Surrogate-model predictions for real and hypothetical materials (not calculations)

When rhombohedral Ca$_2$OCl$_2$ (#166) is calculated with ML-r2SCAN+rVV10, the B$_0$ is 31.2 GPa.

We ran ML-r²SCAN on amorphous Ge$_{0.95}$Al$_{0.05}$O$_{0.359}$N$_{1.077}$ (remark: a learned potential made the glass) and found that its static relative permittivity is 10.4.

When amorphous Ge$_{11}$Ag$_6$Te$_{75}$S$_8$ is calculated with ML-r2SCAN+rVV10 (remark: a learned potential made the glass), the mass density ρ$_m$ is 5.64 g cm⁻³.

We ran ML-r2SCAN with HSE06 band edges on a PdCu$_3$/InGaAs$_2$(001) Schottky junction (remark: this method failed a lab check) and found that its barrier height Φ$_{Bn}$ is 0.01 eV.

When trigonal W$_{18}$Se$_{35}$S (#156) is calculated with ML-HSE06, the estimated energy gap is 1.29 eV.

We ran ML-r2SCAN on a learned potential's paths on Na diffusing interstitially in hexagonal Na$_2$O$_2$ (#194) (ion charge: 1, path: the easiest) and found that its migration barrier is 0.24 eV.

When trigonal Sm$_{18}$Si$_4$As$_{17}$ (#156) is calculated with ML-r²SCAN (remark: 4f levels left out), the estimated energy gap is 0.00 eV.

When FeSb on an a-ZrO$_2$ substrate is calculated with ML-r²SCAN (remark: a learned potential made the glass), the work per unit area to separate the interface without relaxation is 0.26 J/m2.